Estimates, from a fitted model

ML-estimated static relative permittivity
InAs0.96Sb0.04 (F-43m) | 15.3
Ba2CaGe2S6O | 9.7
GdSbS3 | 29.6
CaGe2(BO4)2 | 8.0
GdLaO3 | 28.3
Nb4CaO11 | 40.7
Cu4Nb2O9 | 14.5
Sr3AsNb3O12 | 22.8
NaMg0.8Zn0.2AsO4 (#62) | 7.5
Na4O4STe | 7.8
SrSc2PbO6 | 21.4
F12Sb2Zn | 5.2
Fe4P6ON12 | 9.6
W2PbSe2O11 | 23.1
ErSeBiO6 | 26.1
K2TiO3 | 10.4